ML estimates for real and hypothetical materials:

With ML-r2SCAN meta-GGA, we obtain for the (21-34) surface of Sc6AsS12 (R-3) an E_surf of 0.37 J m-2.

Calculations on the (102) surface of ThRu2P2 (P4/nmm) with ML-r2SCAN meta-GGA yield an E_surf of 1.57 J m-2.